# Values estimated by a neural network for real and hypothetical materials (not calculations)

formula; space group; case; theory; remark; vacancy-induced Δμ_tot [Bohr magnetons]
Er2Mo2C3; C2/m; neutral vacant C site; ML-DFT (r2SCAN); 4f moments left out; 0.00
Sb2CdSiTe2S2; C2; neutral S vacancy; ML-r2SCAN+rVV10; -; 0.00
K5Mo4AsO16; P-1; neutral vacant O site; ML-DFT (r2SCAN); -; 0.00
Sr3GaCuSn2S7; Cc; neutral vacant S site; ML-r2SCAN+rVV10; -; 0.00
Ti5OTa4; Immm; neutral vacant Ta site; ML-DFT (r2SCAN); -; 0.01
Ca2Te3O8; C2/c; neutral vacant Ca site; ML-r2SCAN+U; -; 0.62
Ti6O11; P-1; neutral vacant O site; ML-r2SCAN+U; -; 0.39
Ca2ZrIrO6; C2/m; neutral vacant O site; ML-DFT (r2SCAN); -; 0.00
S2Ti5N3; R-3m; neutral vacant N site; ML-DFT (r2SCAN); -; 0.00
Ba4AgN; P21/c; neutral vacant N site; ML-DFT (r2SCAN); -; 0.01
Mg3Cu6HgTe15Pd3; I-42m; neutral vacant Cu site; ML-r2SCAN+rVV10; -; 0.00
Cs8Na3Sc3Tl2As2P6; Ibam; neutral Na vacancy; ML-r2SCAN+rVV10; -; 0.15